Machine-learning estimates, not calculations

Crystal, Functional, Remark, Work of separation [J/m2]
ZrO2(101) [P4_2/nmc] with a Nb3Sn(111) [Pm-3n] overlayer, ML-r2SCAN+rVV10, this method failed a lab check: work of separation, 1.78
CdP2(100) [Pna2_1] with a NdNbO4(010) [C2/c] overlayer, ML-r2SCAN+rVV10, -, 0.68
P4132 Ta3Al2C(110) on P-6m2 MoC(11-20), ML-r2SCAN+rVV10, -, 4.19
LaCu2(10-10) [P6/mmm] with a Pd4Se(110) [P-42_1c] overlayer, ML-r2SCAN+rVV10, -, 3.62
NiO(100) [Fm-3m] with a BAsO4(100) [I-4] overlayer, ML-r2SCAN+rVV10, -, 0.77
Co(0001)/PtSi(111), ML-r2SCAN+rVV10, "this method has passed no lab check, and failed one on pairs that react", 3.29
Fd-3m TiW(111) [bcc (111)] on Pa-3 PtP2(100), ML-r2SCAN+rVV10, this method failed a lab check: work of separation, 4.02
HfO2(100) [P4_2/nmc] with a Cu3Al(100) [Pmmn] overlayer, ML-r2SCAN+rVV10, this method failed a lab check: work of separation, 1.34
TaIr3(110) [Pm-3m] with a MgAg(111) [Pm-3m] overlayer, ML-r2SCAN+rVV10, -, 3.97
CuAl2(101) [I4/mcm] with a VRh3(100) [Pm-3m] overlayer, ML-r2SCAN+rVV10, -, 4.44
VFeSb(100) [F-43m] with a ThP(100) [Fm-3m] overlayer, ML-r2SCAN+rVV10, this method failed a lab check: work of separation, 2.67
KPrO2(0001) [R-3m] with a Mo5Si3(100) [I4/mcm] overlayer, ML-r2SCAN+rVV10, this method failed a lab check: work of separation, 0.65
FeP2(001) [Pnnm] with a ScGe(001) [Cmcm] overlayer, ML-r2SCAN+rVV10, this method failed a lab check: work of separation, 2.69
TaNi3(100) [Pmmn] with a ZrH2(101) [I4/mmm] overlayer, ML-r2SCAN+rVV10, -, 3.24
AgLaOS(102) [P4/nmm] with a Ta2B(001) [I4/mcm] overlayer, ML-r2SCAN+rVV10, this method failed a lab check: work of separation, 2.28
Cu3Al(100) [Pmmn] with a La(0001) [P6_3/mmc] overlayer, ML-r2SCAN+rVV10, -, 2.54